Compound, Space group, System, Method, Remark, Result
Pr2AlO3N, I4mm, Cl_O defect, ML-DFT-HSE06, further charges may be stable; 4f levels left out, (+1/0) thermodynamic transition level above the valence band edge 2.27 eV
YCdAsSe, Pnma, (100) slab, ML-r²SCAN+rVV10, -, valence band maximum below the vacuum level 5.28 eV
SrTi4N6, Cmcm, -, ML-DFT-HSE06, -, predicted band gap 1.00 eV
TiZr2Pd2, I4/mmm, -, ML-DFT-r2SCAN, -, modulus of rigidity 44.3 GPa
"interface of Al0.25Ga0.75Sb with In0.875Ga0.125As0.6875P0.3125, strained to InAs (001)", -, -, ML-HSE06 + SOC, this method failed a lab check, band offset CBM(In0.875Ga0.125As0.6875P0.3125) − CBM(Al0.25Ga0.75Sb) -0.98 eV
"interface of PbSn0.5Ti0.5O3 with PbTiO3, strained to SrTiO3 (001)", -, -, an ML model of a dielectric-dependent hybrid + SOC, this method failed a lab check, band offset CBM(PbTiO3) − CBM(PbSn0.5Ti0.5O3) -0.46 eV
solid solution of beryllium in tungsten at a temperature of 500 K, -, -, ML-DFT-r2SCAN, -, free energy of grain boundary segregation -1.86 eV
K2AuGa, R-3m, -, ML-r²SCAN+rVV10, -, predicted band gap 0.00 eV
TlBa2FeO5, Cmc21, -, ML-r²SCAN+U, without LO-TO splitting, maximum zone-center phonon frequency (no LO-TO splitting) 623 1/cm
Nb(110)–Ga2O3(01−12) (corundum type) interface, -, -, ML-r²SCAN+rVV10, this method failed a lab check, reversible work per unit area to separate the interface into two free surfaces 2.80 J m-2
"interface of Zn0.3125Mg0.6875S with AlAs0.1875P0.8125, strained to Ge (110)", -, -, ML-HSE06 + SOC, this method failed a lab check, band offset VBM(Zn0.3125Mg0.6875S) − VBM(AlAs0.1875P0.8125) -1.63 eV
Li6Tl2In4Si3S18, P1, temperature: 300, ML-DFT-r2SCAN, -, "average lattice thermal conductivity κL at room temperature without isotope scattering (Boltzmann transport equation, r2SCAN) 1.68 W/m·K"
SrBaYTaO6, F-43m, (100) slab, ML-DFT-r2SCAN, -, surface formation energy 1.15 J m-2
TaPt6Ca, P4/mmm, -, ML-DFT-r2SCAN, -, bulk modulus B0 211 GPa
Co4Al3Si, P4/mmm, -, ML-DFT-PBEsol, -, ρ(300 K) 6.9 μΩ-cm
H18Mg82 glass (mass density 1.914 g cm⁻³), -, -, ML-r²SCAN+rVV10, a learned potential made the glass, E-modulus 42.1 GPa
Sc3Pt12Al, P4/mmm, -, ML-DFT-r2SCAN, -, ΔEf -1.01 eV/atom
Sc7Sn4, Immm, -, ML-r²SCAN+rVV10, -, ΔEf -0.70 eV/atom
Ga35Se20Si32Te13 glass, -, -, ML-r²SCAN+D3, a learned potential made the glass, formation energy per atom -0.25 eV/atom
Ni2Si/AlN(0001) stack, -, -, ML-DFT-r2SCAN, -, interfacial energy 2.44 J m-2
Nb(100)/1L-TiS3 contact, -, -, ML-r²SCAN+rVV10, -, unrelaxed interfacial cleavage energy 6.61 J m-2
Na2CeBr2Cl4, I4/mmm, -, ML-r²SCAN+U, -, valence-band hole effective mass 2.56 mₑ
FeZr6N4, Cmcm, "V_N^0 defect, N-rich", ML-DFT-r2SCAN, -, energy of formation 3.69 eV
MgHg2Te2Se, Amm2, temperature: 300, ML-DFT-r2SCAN, -, "average lattice thermal conductivity κL at room temperature without isotope scattering (Boltzmann transport equation, r2SCAN) 0.55 W/m·K"